Sc2GeSe4 (Fd-3m, no. 227), substitutional N impurity at the Se site (NSe)
functional: ML-r2SCAN+rVV10 with HSE06 band edges
remark: further charges may be stable
ε(1−/0) − E_v: 0.0 eV

Cu2ScGaO4 (P-3m1, no. 164), H interstitial defect (H(i))
functional: ML-HSE06
remark: further charges may be stable
ε(1−/0) − E_v: 2.1 eV

CdZnGe2P4 (I-4, no. 82), substitutional Sb impurity at the Ge site (SbGe)
functional: ML-r2SCAN with HSE06 band edges
remark: further charges may be stable
ε(1−/0) − E_v: 1.7 eV

GaAs (P63mc), Pd on As's site
functional: ML-r2SCAN with HSE06 band edges
remark: further charges may be stable
ε(1−/0) − E_v: 0.5 eV

SnSbO3F (P21/c, no. 14), interstitial Sn (Sn(i))
functional: ML-HSE06
remark: further charges may be stable
ε(1−/0) − E_v: 2.7 eV

LiNbO2 (P63/mmc), interstitial H
functional: ML-r2SCAN with HSE06 band edges
remark: further charges may be stable
ε(1−/0) − E_v: 1.9 eV

Ag2BGaS4 (I-4, no. 82), Ag on the B site (AgB)
functional: ML-r2SCAN with HSE06 band edges
remark: further charges may be stable
ε(1−/0) − E_v: 0.8 eV

SrWO4 (P4/nbm, no. 125), substitutional N impurity at the O site (NO)
functional: ML-r2SCAN with HSE06 band edges
remark: further charges may be stable
ε(1−/0) − E_v: 2.5 eV

Sr5Al2Sb6 (Pnma, no. 62), substitutional Sn impurity at the Sb site (SnSb)
functional: ML-r2SCAN+rVV10 with HSE06 band edges
remark: further charges may be stable
ε(1−/0) − E_v: 0.2 eV

ZnAl2GeN4 (I-42m), C on N's site
functional: ML-HSE06
remark: further charges may be stable
ε(1−/0) − E_v: 1.7 eV

BaLa2PtO5 (P4/mbm), Cl on O's site
functional: ML-HSE06
remark: further charges may be stable
ε(1−/0) − E_v: 3.0 eV

HfV2O7 (Pa-3, no. 205), substitutional N impurity at the O site (N(O))
functional: ML-HSE06
remark: further charges may be stable
ε(1−/0) − E_v: 1.9 eV

TeSe5 (C2, no. 5), substitutional N impurity at the Se site (NSe)
functional: ML-r2SCAN+rVV10 with HSE06 band edges
remark: further charges may be stable
ε(1−/0) − E_v: 0.5 eV

CdSiAsP (Cc, no. 9), substitutional Tl impurity at the Si site (TlSi)
functional: ML-HSE06
remark: further charges may be stable
ε(1−/0) − E_v: 0.2 eV

RbErCdTe3 (Cmcm, no. 63), Cd on the Rb site (CdRb)
functional: ML-r2SCAN+rVV10 with HSE06 band edges
remark: further charges may be stable; 4f levels left out
ε(1−/0) − E_v: 0.9 eV

Cd4TeSe3 (R3m, no. 160), substitutional Br impurity at the Se site (BrSe)
functional: ML-r2SCAN+rVV10 with HSE06 band edges
remark: further charges may be stable
ε(1−/0) − E_v: 1.2 eV

GaAl7N8 (Cm, no. 8), N on the Ga site (NGa)
functional: ML-r2SCAN with HSE06 band edges
remark: further charges may be stable
ε(1−/0) − E_v: 2.8 eV

InAl3P4 (P-43m, no. 215), substitutional Sn impurity at the In site (SnIn)
functional: ML-r2SCAN with HSE06 band edges
remark: further charges may be stable
ε(1−/0) − E_v: 2.4 eV

La3Au3Bi4 (I-43d, no. 220), substitutional Pb impurity at the Bi site (PbBi)
functional: ML-HSE06
remark: further charges may be stable
ε(1−/0) − E_v: 0.0 eV

Ti2RhIrAs2 (Pm, no. 6), substitutional O impurity at the As site (OAs)
functional: ML-r2SCAN with HSE06 band edges
remark: further charges may be stable
ε(1−/0) − E_v: 0.5 eV

Ag2InAlTe4 (I-4), N on Te's site
functional: ML-r2SCAN+rVV10 with HSE06 band edges
remark: further charges may be stable
ε(1−/0) − E_v: 0.0 eV

BaPo2 (C2/c, no. 15), substitutional As impurity at the Po site (AsPo)
functional: ML-HSE06
remark: further charges may be stable
ε(1−/0) − E_v: 0.4 eV

Bi2ZnSnO6 (R3, no. 146), substitutional N impurity at the O site (NO)
functional: ML-HSE06
remark: further charges may be stable
ε(1−/0) − E_v: 1.3 eV

CdAlSbS (R3m, no. 160), substitutional N impurity at the Sb site (NSb)
functional: ML-r2SCAN+rVV10 with HSE06 band edges
remark: further charges may be stable
ε(1−/0) − E_v: 1.1 eV

LaSbO4 (P21/c, no. 14), substitutional Sn impurity at the Sb site (SnSb)
functional: ML-r2SCAN with HSE06 band edges
remark: further charges may be stable
ε(1−/0) − E_v: 1.2 eV

Li2PbCd13Se16 (I-42m, no. 121), Li monovacancy (VLi)
functional: ML-r2SCAN with HSE06 band edges
remark: further charges may be stable
ε(1−/0) − E_v: 0.2 eV

YBW3O12 (C2/c, no. 15), substitutional F impurity at the O site (FO)
functional: ML-r2SCAN with HSE06 band edges
remark: further charges may be stable
ε(1−/0) − E_v: 5.1 eV

AgBO2 (Cc, no. 9), substitutional Ge impurity at the B site (GeB)
functional: ML-r2SCAN with HSE06 band edges
remark: further charges may be stable
ε(1−/0) − E_v: 1.0 eV

Cu2Sn2TeS3 (C2), S vacancy
functional: ML-r2SCAN with HSE06 band edges
remark: further charges may be stable
ε(1−/0) − E_v: 0.8 eV

PtS2 (P-3m1, no. 164), substitutional Nd impurity at the Pt site (NdPt)
functional: ML-r2SCAN+rVV10 with HSE06 band edges
remark: further charges may be stable; 4f levels left out
ε(1−/0) − E_v: 0.1 eV

BiSc(BO3)2 (R-3), Cl on O's site
functional: ML-r2SCAN with HSE06 band edges
remark: further charges may be stable
ε(1−/0) − E_v: 4.2 eV

BaNdGaO4 (P212121), Sb on O's site
functional: ML-DD-RSH-CAM
remark: further charges may be stable; 4f levels left out
ε(1−/0) − E_v: 4.1 eV